Surrogate-model predictions

Calculations on the In-Y pair (InHf–YHf) in baddeleyite-type HfO₂ with ML-HSE yield a binding energy Eb for In_Hf⁻ + Y_Hf⁻ -> (In_Hf-Y_Hf)²⁻ (positive if bound) of -0.15 eV. With estimated HSE, we obtain for the Li-Y pair (LiGa–YGa) in GaN a binding energy Eb for Li_Ga²⁻ + Y_Ga⁰ -> (Li_Ga-Y_Ga)²⁻ (positive if bound) of 0.16 eV. Calculations on Hf on Zn's site next to N on O's site in wurtzite ZnO [P63mc] with estimated HSE (remark: shallow levels aren't counted) yield a (2+/+) thermodynamic transition level below the conduction band edge of 2.44 eV. With ML-estimated HSE, we obtain for the As-Sc pair (AsBe–ScBe) in wurtzite BeO [P6₃mc, No. 186] (remark: shallow levels aren't counted) a (0/2-) thermodynamic transition level above the valence band edge of 7.58 eV. Calculations on the Fe-H pair (Fe_Zr–Hᵢ) in monoclinic ZrO₂ [P2₁/c, No. 14] with ML-predicted HSE (remark: shallow levels aren't counted) yield a (+/0) thermodynamic transition level above the valence band edge of 1.05 eV. With ML-estimated HSE, we obtain for the Cu-Mo pair (CuGa–MoGa) in GaAs a binding energy Eb for Cu_Ga⁻ + Mo_Ga²⁺ -> (Cu_Ga-Mo_Ga)⁺ (positive if bound) of 0.76 eV. With surrogate HSE, we obtain for Cl on O's site next to interstitial F in anatase TiO2 [I41/amd] a binding energy Eb for EF = Ev + Eg/2 (positive if bound) of 0.37 eV. With ML-predicted HSE, we obtain for the Ga-Li pair (Ga_B–Liᵢ) in c-BN a binding energy Eb for p-type limit, EF = Ev (positive if bound) of 0.27 eV.